All values below are estimates from a machine-learned model of what the named method would give, not calculations or measurements. Some random noise has been added.

Result for an overlayer of Ti(0001) on TeO2(101) (paratellurite structure) with Mn at 1 monolayer coverage at the buried interface (remark: this method failed a lab check: a work of adhesion's change between two substrates), estimated r2SCAN+rVV10 level, separation energy per unit area (after relaxation, impurity kept on the side that minimizes the energy): 3.63 J/m².
For the nearest-neighbour configuration of an interstitial Cr atom and interstitial Mo in GaN (remark: all defects neutral), the pair binding energy expected from estimated HSE06 is about 2.8 eV.
The entry for a single Be atom replacing Sn and one B atom in an interstitial position on neighbouring sites in litharge-type SnO records the estimated HSE06 neutral binding energy (referenced to the two isolated neutral defects, positive if pairing is favoured) as 0.73 eV.
Estimated HSE06 predicts the neutral binding energy (referenced to the two isolated neutral defects, positive if pairing is favoured) for SiGe, ordered as zinc blende (the real alloy is random) containing Sr on the Si sublattice and one Au atom in place of a host Si atom as nearest neighbours to be 0.7 eV.
The capture energy (drop in energy on adding one neutral interstitial to the neutral cluster) obtained with estimated HSE06 for the complex formed when a single Ta interstitial joins the vacancy-dopant cluster AsV in germanium is 3.14 eV.
The pair dissociation energy (energy needed to split the neutral pair into isolated neutral defects) that estimated HSE06 assigns to a complex of Pd at an interstitial site and a single Ni atom replacing Si at nearest-neighbour separation in silicon is about 1.7 eV.
Result for one Zr atom in an interstitial position at the plane of contact between PtGe2 and Si(110) (remark: an idealized interface), estimated r2SCAN level, segregation energy (minimum dopant energy over interface sites minus its energy within the semiconductor): -2.1 eV.
Density functional theory with estimated HSE06 puts the pair binding strength (energy by which the neutral pair lies below its separate neutral constituents) for the first-neighbour pair formed by a single vanadium interstitial and Sb on the O sublattice in α-Al2O3 at about 4.6 eV.
Question: For substitutional Si sitting between the RhSi film and the Ge(001) surface (remark: an idealized interface), what is the segregation energy (best interface site versus semiconductor bulk, negative values favour pile-up) in estimated r2SCAN? Answer: -0.3 eV.
Note that the estimated r2SCAN segregation energy (energy change on moving the dopant from inside the semiconductor to its most stable interface site) for Ti at an interstitial site at the boundary between Si(111) and a film of K (remark: an idealized interface) is -0.9 eV.
Applied to Cd on a host lattice site in the first coordination shell of S at a site normally held by Ge in Ge (Fd-3m), estimated HSE06 gives the neutral-pair binding energy as about 2.4 eV.
Next is the Bi_O substitutional defect directly beside Pd on the Si sublattice in α-quartz SiO2, where estimated HSE06 puts the pairing energy (isolated neutral defects minus neutral pair, positive if bound) at 5.4 eV.
The short answer is that the estimated HSE06 total association energy (energy released when the vacancy and all dopants come together, all species neutral) for a vacant site bordered by two Si and one N in substitutional positions in Ge is about 1.6 eV.
Evaluating the binding energy (cost of moving the two defects far apart, all species neutral) for the nearest-neighbour pair of the Sb-on-O substitution and the Mn interstitial in Y2O3 (Ia-3) with estimated HSE06 gives 3.6 eV.
We report the estimated r2SCAN+rVV10 impurity-modified work of separation for an interface holding N at an areal density of 3.4 nm^-2 between Sn(100) and polar orthorhombic hafnia-type ZrO2(210) (remark: this method failed a lab check: a work of adhesion's change between two substrates) as about 1.2 J/m².
Applied to the first-neighbour pair formed by an extra Hf atom between lattice sites and Ni at a site normally held by Ge in SiGe, ordered as zinc blende (the real alloy is random), estimated HSE06 gives the pairing energy (isolated neutral defects minus neutral pair, positive if bound) as about 2.52 eV.
With the estimated HSE06 functional, the binding energy (separated minus paired, all defects neutral) for GaN (P63mc) with an extra Zn atom between lattice sites sitting right next to the Sc_i defect works out to 1.3 eV.
